Estimates, from a fitted model

ML-estimated highest phonon frequency [cm⁻¹]
ZnCrO₄: 950
Nd₂MnTa₂SeO₁₁: 896
Ge₄As₃: 247
AlAuN: 731
Fe(ClO₃)₃: 1169
hexagonal CaLiBi (P6₃/mmc): 332
Na₄CdP₂: 338
Na₅NI₂: 420
orthorhombic NdCuSi₂ (Cmcm): 381
GeO: 571
BaBi₆Sb₄O₂₀: 754
Zn4SnAs4: 252
Li₄Ni₂O₇: 676
ordered Ca₀.₅Ba₀.₅O: 344
NbTlGe₃Se₂O₁₃: 956
Ta₀.₉₅Mo₀.₀₅P: 422
PtFe₂O₄: 687
Ti₀.₁₄Fe₁.₈₆O₃: 697
Ge₀.₈₈B₀.₁₂O₁.₉₇₂H₀.₀₁₆: 1236
K₂SnF₆: 576
NaMgBP₂O₈: 1345
B₂O₂.₄S₀.₆: 1710
Rb₃NbS₄: 447
orthorhombic HgP₀.₈Ru₁.₂ (Pna2₁): 424
HfMn₂O₄: 687
Ca2Fe0.21Ni0.79TeO6: 740
monoclinic CuMnNd₂O₆ (P2₁/c): 630
NaPO₂: 1038
RbSH: 2468
CrInRh: 222
orthorhombic KNaReF₉ (Pnma): 738
orthorhombic Be₂NbN₃ (Cmc2₁): 964